| compound | space group | system | method | remark | result |
|---|---|---|---|---|---|
| AgAs2Bi2LuNi (011) | P1, No. 1 | - | ML-r2SCAN | - | surface energy 0.5 J/m2 |
| C2SeTeY6 (110) | Pm-3m, No. 221 | - | ML-r2SCAN+rVV10 | - | work function 2.9 eV |
| Si(111) contacted by HfRh | - | - | ML-r2SCAN with HSE06 band edges | this method failed a lab check | electron barrier 0.5 eV |
| F6LiN | R-3, No. 148 | point defect Li(i) | ML-r2SCAN with HSE06 band edges | further charges may be stable | transition level above valence band (+1/0) 4.1 eV |
| S4Sc2Sr (001) | C2/m, No. 12 | - | ML-r2SCAN+rVV10 | - | ionization energy 5.5 eV |
| Ag3O4Ta | R-3, No. 148 | - | ML-r2SCAN | - | estimated band gap 1.2 eV |
| Sc2Ni17 | P63/mmc | (20-23) surface | ML-RPBE | - | adsorption energy of H2O by RPBE -0.6 eV |
| junction between β-(Al0.75In0.25)2O3 and β-(In0.125Ga0.875)2O3 on β-Al0.5Ga1.5O3(010) | - | - | an ML model of a dielectric-dependent hybrid + spin-orbit coupling | this method failed a lab check | hole barrier from the first layer into the second -0.2 eV |